Surrogate-model predictions for materials that may not exist (not first-principles results):

ML-DFT-r2SCAN predicts that rhombohedral CoCr3V2 [R-3m, no. 166] has a formation energy from the elements of 0.14 eV/atom.